formula	symmetry	case	method	result
Ca1 Cu1 O8 P2 Sr1	P-1	at 300 kelvin	ML-r2SCAN meta-GGA	lattice thermal conductivity without isotope scattering 2.71 W m⁻¹ K⁻¹
Mg2Be4ZnSn8Te15	Cmc21	at 300 K	ML-r2SCAN meta-GGA	lattice thermal conductivity without isotope scattering 0.96 W m⁻¹ K⁻¹
Bi2 O14 Pb2 Ti4 Zn1	R3m	-	ML-r2SCAN meta-GGA	lattice contribution to the thermal conductivity at 300 K (directional average, single isotope per element, r2SCAN + BTE) 1.41 W m⁻¹ K⁻¹
Ge1 O4 Sr1 Zn1	C2/m	at 300 kelvin	ML-r²SCAN+U	lattice thermal conductivity without isotope scattering 2.84 W m⁻¹ K⁻¹
O6 Ta1 Te1 Y1	P-31c	at 300 kelvin	ML-r2SCAN meta-GGA	lattice thermal conductivity without isotope scattering 2.49 W m⁻¹ K⁻¹
Mo1 Nb2 O12 Rb2 U1	Pmc2_1	temperature: 300	ML-r2SCAN meta-GGA	lattice contribution to the thermal conductivity at 300 K (directional average, single isotope per element, r2SCAN + BTE) 1.13 W m⁻¹ K⁻¹
B1 Be2 Cu1 S4	P-42m	at 300 kelvin	ML-r2SCAN meta-GGA	lattice thermal conductivity without isotope scattering 21.4 W m⁻¹ K⁻¹
Cs1 Nd1 Te2	P6_3/mmc	at 300 kelvin	ML-r²SCAN+rVV10	lattice thermal conductivity without isotope scattering 1.97 W m⁻¹ K⁻¹